Machine-learning estimates, not calculations

crystal & space group & system & method & migration barrier [eV] \\
\hline
SnO & P4/nmm, tetragonal & Cr interstitial migration, tetragonal, triply positive & ML-predicted DFT-HSE06 & 1.03 \\